Estimated by a model fitted to DFT

crystal	theory	remark	work of separation [J m-2]
molybdenum(100)/RbSmS2(0001) junction	surrogate r2SCAN+rVV10	this method failed a lab check: work of separation	0.34
P4/mmm CoPt(101) on I4/mcm TlSe(100)	surrogate r2SCAN+rVV10	this method failed a lab check: work of separation	1.54